# Approximate values from a learned model (not first-principles results)

[ML-r²SCAN+rVV10] Fm-3m VN(100) on P6/mmm TaB2(10-11), fit 2 (remark: this method failed a lab check): work of separation = 1.86 J/m²
[ML-r²SCAN+rVV10 with HSE06 band edges] Ccce AuSn4(001) on P6322 SrTa4O11(11-20) (remark: this method failed a lab check): electron barrier = 1.19 eV